Estimates only: a machine-learned model predicted what each named method would give, and no value below is a calculation or measurement. Some random noise has been added.

The ML-r2SCAN+rVV10 value of the relaxed film-substrate work of separation for Au(111)/Re-ended rhenium diboride-type ReB2(0001) with 5.9e14 C atoms per square centimetre between film and substrate (remark: this method has passed no lab check, and failed one on pairs that react) is 2.6 J/m2.
In ML-r2SCAN+rVV10, the work of separation (relaxed separated slabs minus the joined interface, per unit area, with the impurity on its preferred side) associated with the Fe(110)/MnP-type NiGe(210) interface after the addition of 9.0 atoms of H per square nanometre (remark: this method has passed no lab check, and failed one on pairs that react) is 1.9 J/m2.
The relaxed work of separation (impurity left on the energetically preferred surface) that ML-r2SCAN+rVV10 assigns to the Sb(0001)/YB6(111) (calcium hexaboride structure) interface after the addition of 7.8e14 Mg atoms per square centimetre (remark: this method has passed no lab check, and failed one on pairs that react) is 0.72 J/m2.
The entry for a layer of Sn(100) on a substrate of Ta-ended TaB2(0001) (aluminium diboride structure) with N at an areal density of 8.1 nm^-2 sandwiched between them (remark: this method has passed no lab check, and failed one on pairs that react) records the ML-r2SCAN+rVV10 relaxed work of separation (impurity left on the energetically preferred surface) as about 1.2 J/m2.
The short answer is that the ML-r2SCAN+rVV10 separation energy per unit area (after relaxation, impurity kept on the side that minimizes the energy) for the Cr(110)/TaN-ended TaN(11-21) (ε-TaN structure) interface with 4.3 B atoms per square nanometre (remark: this method has passed no lab check, and failed one on pairs that react) is 3.6 J/m².
Density functional theory with ML-r2SCAN puts the interfacial work of separation for TiN(001) on C-ended ζ-Fe2N-type W2C(110) with O impurities at 7.5e14 cm⁻² trapped beneath the film (remark: not checked against measurements) at 1.1 J/m2.
Entry for the W(110)/B-ended CuAl2-type Mo2B(001) interface with 1.3e15 Mn atoms per square centimetre (remark: this method has passed no lab check, and failed one on pairs that react): ML-r2SCAN+rVV10 interfacial work of separation (both surfaces relaxed, impurity retained by the one that binds it more strongly) = 5.8 J/m².
Our ML-r2SCAN+rVV10 estimate of the relaxed work of adhesion for PdCoO2(01-12) (delafossite structure) covered first with Zr at an areal density of 10.2 nm^-2 and then with Pd(001) (remark: this method has passed no lab check, and failed one on pairs that react) is 3.1 J/m².
Checked the ML-r2SCAN work of separation (relaxed, with the impurity staying on whichever surface gives the lower energy) for the Nb(110)/polar orthorhombic hafnia-type HfO2(210) interface after the addition of 12.3 Cl atoms per square nanometre (remark: not checked against measurements) and got 0.5 J/m2.
